crystal  symmetry  functional  result
W5Ir2B14  P21/m, no. 11  ML-r2SCAN meta-GGA  Im ε_inter at ħω = 2 eV 19
HfTi4Rh  Pm-3m, no. 221  ML-r2SCAN meta-GGA  real part ε_1 of the complex permittivity for 633 nm light -4
Mn2ZnSnTe4  I-42m, no. 121  ML-r2SCAN shifted to the HSE06 gap  ordinary refractive index at 589 nm 3.3
Al2SbSCl  Pmm2, no. 25  ML-r2SCAN+rVV10  volume 27 Å³/atom